Estimates, from a fitted model

ML-estimated band gap [eV]:
In1.54Cs0.46Br is 1.70
Nd0.4Gd0.6BiS2O is 1.01
I-42m KBa2InS4 is 3.26
Sr3Ta3N7 is 1.47
KSmGeO4 is 5.22
SrCaLa2O5 is 5.06
Ir0.201Cr0.469Se2 is 0.59
KBa2Nb3O10 is 3.28
CoFe(SbO3)2 is 1.81
Na2CdSi is 0.64
C2/c Na2Re3Te6 is 0.42
SmInZn2Se5 is 1.95
Bi0.8Ta0.2CuS3 is 0.81
Tl3Cr2P3S12 is 1.52
Nd0.04Al0.96As is 2.13
CsEr1.9Bi0.1Cu3Se5 is 1.44